Estimates for ideal, clean interfaces

## Cu(111)/tetragonal zirconia-structured HfO2(001)
ML-r²SCAN+rVV10 results
remark: this method failed a lab check: a work of adhesion's change between two substrates
separation work: 0.8 J/m²

## hexagonal Ti(0001)/rhombohedral NaInSe2(10-11)
ML-r²SCAN+rVV10 results
remark: this method failed a lab check: work of separation
ideal work of separation (W_sep): 2.4 J/m²

## cubic LaPd3(100)/orthorhombic Sr2Nb2O7(010)
ML-r²SCAN+rVV10 results
remark: this method failed a lab check: work of separation
ideal work of separation (W_sep): 1.2 J/m²

## SiO2(001) (P41212)/β-In2S3(001)
ML-r²SCAN+rVV10 results
ideal work of separation (W_sep): 1 J/m²

## I4/mmm Gd2BiO2(001) on I4/mmm Pt2Si(100)
ML-r²SCAN+rVV10 results
ideal work of separation (W_sep): 2.9 J/m²

## α-Pt2Si(100)/tetragonal Bi2OS2(001)
ML-r²SCAN+rVV10 results
remark: this method failed a lab check: work of separation
ideal work of separation (W_sep): 0.8 J/m²

## cubic LuMg(111)/rhombohedral Bi2Te3(0001)
ML-r²SCAN+rVV10 results
remark: this method failed a lab check: work of separation
ideal work of separation (W_sep): 2.5 J/m²

## hexagonal WC(10-10)/cubic K2SiF6(111)
ML-r²SCAN+rVV10 results
remark: this method failed a lab check: work of separation
ideal work of separation (W_sep): 0.3 J/m²

## β′-TaRu(110)/tetragonal Ni3P(100)
ML-r²SCAN+rVV10 results
ideal work of separation (W_sep): 4.6 J/m²

## tetragonal Cr5B3(101)/tetragonal TiAl3(001)
ML-r²SCAN+rVV10 results
ideal work of separation (W_sep): 5 J/m²

## P42/mnm IrO2(110) on F-43m CdSe(100)
ML-r²SCAN+rVV10 results
remark: this method failed a lab check: work of separation
ideal work of separation (W_sep): 1.6 J/m²

## P4/mmm Ba2Nb5O9(001) on I-42d CuBSe2(101)
ML-r²SCAN+rVV10 results
remark: this method failed a lab check: work of separation
ideal work of separation (W_sep): 0.9 J/m²

## La(001)/BaF2(111)
ML-r²SCAN+rVV10 results
remark: this method failed a lab check: a work of adhesion's change between two substrates
separation work: 0.8 J/m²

## rhombohedral Ni3S2(10-11)/hexagonal LaCu2(10-11)
ML-r²SCAN+rVV10 results
ideal work of separation (W_sep): 2.3 J/m²

## Fm-3m DyH2(111) on Pnma SrCaGe(001)
ML-r²SCAN+rVV10 results
remark: this method failed a lab check: work of separation
ideal work of separation (W_sep): 0.9 J/m²

## Pm-3m YPt3(100) on Fm-3m Ba2MgWO6(100)
ML-r²SCAN+rVV10 results
remark: this method failed a lab check: work of separation
ideal work of separation (W_sep): 2.6 J/m²

## hexagonal Pt2Si3(0001)/orthorhombic BaCO3(100)
ML-r²SCAN+rVV10 results
remark: this method failed a lab check: work of separation
ideal work of separation (W_sep): 0.7 J/m²

## RuAl(110)/Pd-ended PdCoO2(0001)
ML-r²SCAN+rVV10 results
remark: this method has passed no lab check, and failed one on pairs that react
separation work: 4.9 J/m²

## cubic SrMg(100)/cubic CoGa(111)
ML-r²SCAN+rVV10 results
ideal work of separation (W_sep): 2.8 J/m²

## tetragonal Zr5Te4(110)/cubic HoTl(100)
ML-r²SCAN+rVV10 results
ideal work of separation (W_sep): 1.8 J/m²

## hexagonal Nb5N6(10-10)/NaCl-type LaBi(100)
ML-r²SCAN+rVV10 results
ideal work of separation (W_sep): 2.1 J/m²

## hexagonal Nb5N6(0001)/rhombohedral Sb(0001)
ML-r²SCAN+rVV10 results
ideal work of separation (W_sep): 1.5 J/m²

## monoclinic BiO2(100)/cubic C(110)
ML-r²SCAN+rVV10 results
ideal work of separation (W_sep): 0.5 J/m²

## β-MoTe2(001)/fluorite-type HgF2(111)
ML-r²SCAN+rVV10 results
remark: this method failed a lab check: work of separation
ideal work of separation (W_sep): 0.4 J/m²